Estimates from a network trained on simulations for known or invented materials (not calculations):

Calculations on Ru$_{2}$NaGe$_{2}$ in No. 70 with ML-r2SCAN yield a plasma frequency ω$_{p}$ of 2.1 eV.